| Crystal | Symmetry | System | Method | Remark | Result |
|---|---|---|---|---|---|
| Fe4Co3 | No. 166 | - | ML-DFT (r2SCAN) | - | plasma energy 6.70 eV |
| Hf8AlN4 | No. 6 | - | ML-DFT (r2SCAN) | - | bulk modulus 180 GPa |
| Pu3CoTe2 | No. 137 | - | ML-DD-r2SCANH with spin-orbit coupling | - | predicted VBM–CBM gap 0.17 eV |
| Ba2TiOF6 | No. 9 | (001) surface, from the bulk band edges | ML-hybrid DFT (HSE06) | - | IP 8.21 eV |
| a-Si-Zr-P-O (cation ratio Si:Zr:P = 70:19:11) | - | - | ML-r2SCAN+rVV10 | a learned potential made the glass | density 2.72 g cm⁻³ |
| Cs8Ru5O14 | No. 167 | (10-14) surface | ML-DFT (r2SCAN) | - | IP 2.42 eV |
| Co(IO3)2·Rb2O | No. 14 | (100) surface | ML-DFT (r2SCAN) | - | IP 4.43 eV |
| TiMnAuP | No. 107 | - | ML-r2SCAN+rVV10 | - | heat of formation -0.64 eV per atom |
| ZrSn2 | No. 65 | (100) surface | ML-DFT (r2SCAN) | - | specific surface energy 1.01 J m⁻² |
| Sr3Si2As4 | No. 15 | - | ML-DFT (r2SCAN) | - | r2SCAN-BTE orientationally averaged lattice thermal conductivity at room temperature in the isotopically pure limit 3.15 W/(m·K) |
| NbVIr2Sn2 | R32 | - | ML-DFT (r2SCAN) | - | electron band mass 0.56 m₀ |
| Cs12Li3In3P20 | No. 72 | - | ML-r2SCAN+rVV10 | - | effective hole mass 3.8 m₀ |